Surrogate-model predictions

Ce(111) on HfN(001) (rock salt structure) by ML-estimated r2SCAN+rVV10 (remark: this method has passed no lab check, and failed one on pairs that react) → interfacial work of separation 2.6 J m⁻²
Nb₃Se₄(10-10) (P6₃/m)/potassium tantalate (110) (Pm-3m) by ML-estimated r2SCAN+rVV10 (remark: this method failed a lab check: work of separation) → interfacial work of separation 1.4 J m⁻²
platinum(111) (Fm-3m)/tantalum tetratelluride (100) (P4/mcc) by ML-estimated r2SCAN+rVV10 → interfacial work of separation 1.6 J m⁻²
TiGa₃(112) (I4/mmm)/yttrium disilicide (001) (I4₁/amd) by ML-estimated r2SCAN+rVV10 → interfacial work of separation 2.1 J m⁻²
cerium(111)/ditungsten carbide (101) stack by ML-estimated r2SCAN+rVV10 (remark: this method has passed no lab check, and failed one on pairs that react) → interfacial work of separation 4 J m⁻²
Hf(0001) on PbO(001) (litharge structure) by ML-estimated r2SCAN+rVV10 (remark: this method failed a lab check: a work of adhesion's change between two substrates) → interfacial work of separation 0.9 J m⁻²
praseodymium oxytelluride (101) (I4/mmm)/Ba₂ZnN₂(101) (I4/mmm) by ML-estimated r2SCAN+rVV10 → interfacial work of separation 1.8 J m⁻²
Nb₄O₅(100) (P4₂/nmc)/Nb₃Se₄(10-10) (P6₃/m) by ML-estimated r2SCAN+rVV10 → interfacial work of separation 2.5 J m⁻²
P-6m2 NbN(10-12) on Pbam PbZrO3(001) by ML-estimated r2SCAN+rVV10 (remark: this method failed a lab check: work of separation) → interfacial work of separation 2.9 J m⁻²
holmium(0001) (P6₃/mmc)/ScRh₃(111) (Pm-3m) by ML-estimated r2SCAN+rVV10 → interfacial work of separation 3.9 J m⁻²
VTc(100) (Pm-3m)/TbHg(110) (Pm-3m) by ML-estimated r2SCAN+rVV10 → interfacial work of separation 3.3 J m⁻²
Ta₃B₂(110) (P4/mbm)/BaAu₂O₄(112) (I4₁/a) by ML-estimated r2SCAN+rVV10 (remark: this method failed a lab check: work of separation) → interfacial work of separation 6.9 J m⁻²
HgIn(10-14) (R-3m)/copper gallium diselenide (101) (I-42d) by ML-estimated r2SCAN+rVV10 (remark: this method failed a lab check: work of separation) → interfacial work of separation 0.9 J m⁻²
Si₃Ge(110) (P-4m2) [diamond structure (100)]/Y₃TaO₇(010) (C222₁) by ML-estimated r2SCAN+rVV10 → interfacial work of separation 1.2 J m⁻²
vanadium nitride (100) (Fm-3m)/hafnium dihydride (112) (I4/mmm) by ML-estimated r2SCAN+rVV10 → interfacial work of separation 2.4 J m⁻²
Ni₂In₃(0001) (P-3m1)/molybdenum diboride (10-14) (R-3m) by ML-estimated r2SCAN+rVV10 → interfacial work of separation 2.1 J m⁻²
copper gallium sulfide (103) (I-42d)/magnesium chloride (0001) (P-3m1) by ML-estimated r2SCAN+rVV10 → interfacial work of separation 0.2 J m⁻²
P42/mnm IrO2(110) on P-3m1 Sb2Te(0001) by ML-estimated r2SCAN+rVV10 → interfacial work of separation 1.3 J m⁻²
hafnium oxide (100) (Pca2₁)/lithium zinc nitride (100) (F-43m) by ML-estimated r2SCAN+rVV10 → interfacial work of separation 1 J m⁻²
Pnma Cr3C2(001) on F-43m SiC(100) by ML-estimated r2SCAN+rVV10 (remark: this method failed a lab check: work of separation) → interfacial work of separation 5.4 J m⁻²
P42/mnm TaO2(101) on P42/mnm IrO2(100) by ML-estimated r2SCAN+rVV10 → interfacial work of separation 3.4 J m⁻²
copper indium diselenide (101) (I-42d)/tantalum pentoxide (110) (C2/c) by ML-estimated r2SCAN+rVV10 → interfacial work of separation 0.7 J m⁻²
R-3m Sb(0001) on Pbam Ca2SnO4(010) by ML-estimated r2SCAN+rVV10 (remark: this method failed a lab check: work of separation) → interfacial work of separation 0.6 J m⁻²
titanium monoboride (101) (Pnma)/thallium antimony telluride (0001) (R-3m) by ML-estimated r2SCAN+rVV10 (remark: this method failed a lab check: work of separation) → interfacial work of separation 2.3 J m⁻²
tin(110) (I4₁/amd)/lanthanum phosphide (100) (Fm-3m) by ML-estimated r2SCAN+rVV10 (remark: this method failed a lab check: work of separation) → interfacial work of separation 1 J m⁻²
CuAl(10-1) (C2/m)/Nb₃Si₂(111) (P4/mbm) by ML-estimated r2SCAN+rVV10 → interfacial work of separation 3.4 J m⁻²
Pnma SnS(100) on P63/mmc MgMoN2(10-12) by ML-estimated r2SCAN+rVV10 → interfacial work of separation 0.6 J m⁻²
discandium carbide (0001) (P-3m1)/SrHg(111) (Pm-3m) by ML-estimated r2SCAN+rVV10 → interfacial work of separation 1.9 J m⁻²
nickel monosilicide (001) (Pnma)/pentamolybdenum trisilicide (100) (I4/mcm) by ML-estimated r2SCAN+rVV10 → interfacial work of separation 4.3 J m⁻²
Fm-3m Rh(100) on Fd-3m ZrMo2(111) by ML-estimated r2SCAN+rVV10 → interfacial work of separation 6 J m⁻²
Pnma FeB(110) on Pm-3m Mg3NF3(100) by ML-estimated r2SCAN+rVV10 (remark: this method failed a lab check: work of separation) → interfacial work of separation 1.3 J m⁻²
Fm-3m HfN(100) on F-43m Li2AgSb(100) by ML-estimated r2SCAN+rVV10 (remark: this method failed a lab check: work of separation) → interfacial work of separation 1.6 J m⁻²